Machine-learning estimates, not calculations

compound & space group & case & method & remark & transition level above valence band (+3/+1) [eV] \\
\hline
wurtzite gallium nitride & #186 & Ga on the N site next to a C-on-N substitution & estimated HSE & shallow levels aren't counted & 1.17 \\